Output of a DFT surrogate for real and hypothetical materials (not simulated directly):

At the ML-r2SCAN level, Ni₅MoZn₄ [No. 123] shows an E_coh per atom of 3.7 eV atom⁻¹.

According to ML-r2SCAN, Ge2BiAsSe2 [P3m1] has an E_coh per atom of 3.1 eV atom⁻¹.

At the ML-r2SCAN+rVV10 level, InCu3SnTeO4 [P4mm] shows an E_coh per atom of 4.2 eV atom⁻¹.

According to ML-r2SCAN, SbPd₃Rh₃S [No. 123] has an E_coh per atom of 4.5 eV atom⁻¹.

At the ML-r2SCAN level, TiSnO₄ [No. 31] shows an E_coh per atom of 5.8 eV atom⁻¹.

According to ML-r2SCAN, K₂AgInF₆ [No. 225] has an E_coh per atom of 3.8 eV atom⁻¹.

According to ML-r2SCAN+rVV10, Bi₂SnSe₄ [No. 166] has an E_coh per atom of 3.2 eV atom⁻¹.

According to ML-r2SCAN, LaIr₂B₂C [No. 139] has an E_coh per atom of 7.0 eV atom⁻¹.

At the ML-r2SCAN level, Ca₃GaN [No. 221] shows an E_coh per atom of 3.5 eV atom⁻¹.

According to ML-r2SCAN, AuRu5 [C2/m] has an E_coh per atom of 5.7 eV atom⁻¹.

At the ML-r2SCAN+rVV10 level, Cs₃Na₃Si₇Ag₂As₈ [No. 12] shows an E_coh per atom of 3.4 eV atom⁻¹.

At the ML-r2SCAN level, Y₃Ag₂Au [No. 123] shows an E_coh per atom of 4.1 eV atom⁻¹.

According to ML-r2SCAN, HfTa₄C₃ [No. 166] has an E_coh per atom of 8.0 eV atom⁻¹.

According to ML-r2SCAN, WBNi₂ [No. 63] has an E_coh per atom of 6.1 eV atom⁻¹.

According to ML-r2SCAN, Y₅In₃Al [No. 193] has an E_coh per atom of 4.0 eV atom⁻¹.

According to ML-r2SCAN+rVV10, Mg8Hg3MoSbSe11 [P1] has an E_coh per atom of 3.2 eV atom⁻¹.

At the ML-r2SCAN level, Li₂CaMg(PO₄)₂ [No. 147] shows an E_coh per atom of 5.4 eV atom⁻¹.

According to ML-r2SCAN, La₃Ti₄C₈ [No. 139] has an E_coh per atom of 6.6 eV atom⁻¹.

According to ML-r2SCAN, Ga₂N₃H₃ [No. 36] has an E_coh per atom of 3.8 eV atom⁻¹.

At the ML-r2SCAN level, La₂FeRh₄Ge₃ [No. 115] shows an E_coh per atom of 5.5 eV atom⁻¹.

According to ML-r2SCAN, Pd2MnSn [P4/mmm] has an E_coh per atom of 4.1 eV atom⁻¹.

At the ML-r2SCAN+rVV10 level, Rb₈VCd₂In₇Te₁₉ [No. 176] shows an E_coh per atom of 3.0 eV atom⁻¹.

According to ML-r2SCAN, RhSiY₄ [No. 136] has an E_coh per atom of 5.1 eV atom⁻¹.

According to ML-r2SCAN, Sc₂PtAu [No. 26] has an E_coh per atom of 5.4 eV atom⁻¹.